A fitted model's guesses for materials that may not exist (not simulated directly):

We ran ML-DFT-r2SCAN on orthorhombic NiPd3Au2 [Cmmm] and found that its formation energy is 0.0 eV per atom.
When hexagonal Hf7Si12 [P6/m] is calculated with ML-DFT-PBEsol, the bulk modulus K is 142 GPa.
We ran ML-DFT-r2SCAN on AlZr4Se8 [F-43m] and found that its shear modulus is 27 GPa.
When tetragonal ordered Cs0.75Rb0.25H [I41md] is calculated with ML-DFT-HSE06, the predicted Eg is 3.3 eV.
When Ac2LaSi6N11 [P3m1] is calculated with ML-DFT-r2SCAN, the ε∞ (r2SCAN) is 5.2.
When a film of Y2C(0001) (R-3m) on CdTe(100) (F-43m) is calculated with ML-r²SCAN+rVV10 (remark: this method failed a lab check), the W_sep is 2.0 J/m².
When yttrium on the aluminum site (YAl) in monoclinic K3Al2As3 [P21/m] is calculated with ML-DFT-HSE06 (remark: further charges may be stable), the acceptor level (0/-1) above Ev is 2.1 eV.
We ran ML-DFT-r2SCAN on the (110) surface of ScWCr4 [F-43m] and found that its workfunction is 4.0 eV.
We ran ML-r²SCAN+U+rVV10 on monoclinic RbIrHBr6 [C2] and found that its average electron effective mass is 8 m₀.
When a dilute Ag solute in Bi-II is calculated with ML-r²SCAN+rVV10, the enthalpy of solution from the pure element is 0.7 eV.
We ran ML-r²SCAN+U on orthorhombic I3V(PO4)6 [Pbca] and found that its average electron effective mass is 10 m₀.
When ZnAl2Ti3O10 [Cm] is calculated with ML-DFT-r2SCAN, the static dielectric constant is 24.
When trigonal Rb2SiF6 [P-3m1] is calculated with ML-DFT-r2SCAN, the average electron effective mass is 0.5 m₀.
We ran ML-r²SCAN+rVV10 on Cm B4C(010) on Pm-3m LiTl(100) (remark: this method failed a lab check) and found that its W_sep is 2.6 J/m².
We ran ML-DFT-r2SCAN on an amorphous SiO2/HfO2 stack with an oxide layer whose cations are 75% scandium and 25% barium (remark: a learned potential made the glass; this method failed a lab check; the HfO2 is largely crystalline) and found that its threshold-voltage change (ΔVTH) is -0.56 V.
When a hydrogen interstitial (H(i)) in tetragonal Ga2SbSe4 [P4/nnc] is calculated with ML-r²SCAN+rVV10 with HSE06 band edges (remark: further charges may be stable), the acceptor level (0/-1) above Ev is 1.4 eV.
When orthorhombic Ca3MgTe4 [Cmmm] is calculated with ML-DFT-HSE06, the ε_inf is 6.2.
We ran ML-r²SCAN+rVV10 on glassy P0.79B0.21 (2.319 g/cm3) (remark: a learned potential made the glass) and found that its E is 94 GPa.
We ran ML-r²SCAN+U on the (100) face of cubic Ca2GeO4 [Fd-3m] and found that its ionization potential (IP) is 6.2 eV.
We ran ML-DFT-HSE06 on the (211) face of triclinic Bi23CuAl8O48 [P1] (from the bulk band edges) and found that its ionization potential (IP) is 6.3 eV.
When R-3m PtTe(0001) on Fddd Sc2Te3(001) is calculated with ML-r²SCAN+rVV10 (remark: this method failed a lab check), the W_sep is 0.4 J/m².
When an AuPb2/AlGaAs2(001) Schottky contact is calculated with ML-DFT-r2SCAN, the interfacial energy γ is 0.7 J/m².
We ran ML-r²SCAN on a learned potential's paths on migration of the magnesium vacancy in chalcopyrite MgSnSb2 (ion charge: 2, path: the easiest) and found that its migration energy barrier is 0.9 eV.
When amorphous barium-antimony-tellurium-sulfur (26 at.% Ba, 14 at.% Sb, 19 at.% Te and 41 at.% S) is calculated with ML-r²SCAN with HSE06's shift (remark: a learned potential made the glass; this method failed a lab check), the predicted Tauc gap is 1.7 eV.